Machine-learning estimates, not calculations

ML-HSE06 gives one N atom in an interstitial position with N at an interstitial site as its nearest neighbour in baddeleyite-type HfO2 (remark: shallow levels aren't counted) a (0/-2) level measured from the valence band maximum of 3.18 eV.